# Machine-learning estimates for possibly hypothetical materials

Within ML-r2SCAN+rVV10, MnIn2Ga2GeSe8 (I4/mmm) is found to have an interband ε2 (3 eV) of 8.

Within ML-r2SCAN meta-GGA, GePd2Sb2 (I4/mmm, No. 139) is found to have an interband ε2 (3 eV) of 11.

Within ML-r2SCAN meta-GGA, Pt2InAg3 (Cm, No. 8) is found to have an interband ε2 (3 eV) of 10.

Ce3AuRh (P2/m) was studied in ML-r2SCAN meta-GGA, where its interband ε2 (3 eV) equals 12.